Keep in mind that the ML-estimated static dielectric constant ε_s of AlLiS2 is 5.3. Keep in mind that the ML-estimated static dielectric constant ε_s of Ba4Zn2Pb2O5F6 is 22.0. Keep in mind that the ML-estimated static dielectric constant ε_s of NdTiNbO6 is 35.1.